Estimates, from a fitted model

compound | ML-estimated high-frequency relative permittivity
Dy2CuO4: 5.8
Mg₀.₉₉Fe₀.₀₁O: 2.95
SnN: 9.0
SmSeF: 5.8
BeSnP₂: 9.5
HfTeSe: 10.9
Ge₀.₉₇As₀.₀₃: 16.5
GeSb₂S₆: 8.5
MnRe2O6: 9.7
Si₂SnN₄: 4.41
Al₀.₁₂Ga₀.₃₈In₀.₅P₀.₈As₀.₂: 9.2
K₆Yb₃P₅: 6.5
EuMnF₄: 2.18
Eu₀.₃Sr₀.₇Cd₂P₂: 11.5
Ge₀.₈₇₄Si₀.₀₇₆Se: 11.6
EuSe₃: 9.9
K3Tb2Sb3: 8.0
CBr (P2₁/c): 3.59
V4SiSe8: 12.0
GaP₀.₉Bi₀.₁: 10.2
RuSb3: 23.7
TbGdO₃: 4.19
Al₀.₅₄₄La₀.₀₉₆In₀.₁₃Fe₀.₂₃N: 6.0
KSe (dipotassium diselenide): 3.43
ZnOsO₃: 11.1
Nd₄Ti(SeO)₄: 7.2
Nd₂NiMo₂SO₁₁: 4.04
Li₁.₉₄Ag₀.₀₆O: 2.83
LiKS₃O₁₀ (P1̄): 2.28
HoSbTeS₂ (R3̄m): 11.2
RbCuF₃ (rubidium copper trifluoride): 2.64
BaCu₂SnO₄: 4.27